Read every value below as a machine-learned estimate of what the stated method would give, not as a calculation or measurement. Some random noise has been added.

The ML-estimated HSE06 functional places the complex binding energy (sum of the two neutral formation energies minus that of the neutral pair) for C occupying one N site next to Sb occupying one Al site in AlN (P63mc) at 6.0 eV.
The value we adopt for the ML-estimated HSE06 binding energy (drop in energy from two distant neutral defects to one neutral pair) of a defect pair in monolayer MoTe2 with substitutional Ni on the Te site next to the Ru_Te substitutional defect is 1.07 eV.
In the ML-estimated HSE06 description of Si at a site normally held by P and the Zn_i defect in adjacent positions in the GaP lattice, the neutral complex binding energy is 2.2 eV.
For the nearest-neighbour configuration of the Fe_B substitutional defect and a single W interstitial in bulk hexagonal BN, ML-estimated HSE06 gives the neutral-pair binding energy as about 1.7 eV.
For the pair binding energy of tetragonal SrTiO3 containing interstitial B and Zr occupying one Ti site as nearest neighbours (remark: all defects neutral), ML-estimated HSE06 yields 0.67 eV.
Estimated neutral complex binding energy for the nearest-neighbour configuration of one Ge atom in place of a host Al atom and C on the Al sublattice in θ-Al2O3 (ML-estimated HSE06): 0.83 eV.
According to ML-estimated HSE06, the pair binding strength (energy by which the neutral pair lies below its separate neutral constituents) for As substituting for S with substitutional Ta on the W site as its nearest neighbour in bulk 2H-WS2 equals 0.5 eV.
Result for one Cr atom in an interstitial position paired with Cu substituting for Ca at nearest-neighbour distance in fluorite CaF2, ML-estimated HSE06 level, binding energy (energy released when two neutral defects form a neutral pair): about 7.45 eV.
This section concerns an interstitial Ni atom in the first coordination shell of Zr at an interstitial site in wurtzite ZnO, whose binding energy (separated minus paired, all defects neutral) in ML-estimated HSE06 is about 1.1 eV.
The predicted defect-pair binding energy (all species neutral, positive for attraction) for Cl substituting for O paired with interstitial Cu at nearest-neighbour distance in ZnO (P63mc), using ML-estimated HSE06, is -0.3 eV.
System: monoclinic HfO2 containing one S atom in place of a host O atom and vanadium occupying one Hf site as nearest neighbours; functional: ML-estimated HSE06; association energy (energy released on pairing, with all species neutral): about 0.84 eV.
The ML-estimated HSE06 defect-pair binding energy (all species neutral, positive for attraction) for the Cr_i defect as a nearest neighbour of one F atom in an interstitial position in WS2 (P63/mmc) is 2.8 eV.
Checked the ML-estimated HSE06 binding energy (drop in energy from two distant neutral defects to one neutral pair) for interstitial Ni directly beside an interstitial Hf atom in bulk 2H-WSe2 and got 0.5 eV.
For the first-neighbour pair formed by an interstitial Fe atom and a single Zr atom replacing Mo in bulk 2H-MoS2 (remark: all defects neutral), the pairwise binding energy expected from ML-estimated HSE06 is 1.3 eV.
In the ML-estimated HSE06 description of Ta occupying one Ti site directly beside a single Pt interstitial in rutile TiO2, the pair dissociation energy (energy needed to split the neutral pair into isolated neutral defects) is 0.41 eV.
Question: For substitutional O on the F site as a nearest neighbour of Bi on the F sublattice in CaF2 (remark: all defects neutral), what is the defect-pair binding energy in ML-estimated HSE06? Answer: about 1.4 eV.
Our ML-estimated HSE06 estimate of the pair binding energy (energy of the isolated neutral defects minus that of the neutral pair) for Se on the O sublattice and substitutional Se on the O site in adjacent positions in the SrTiO3 lattice is about -0.1 eV.
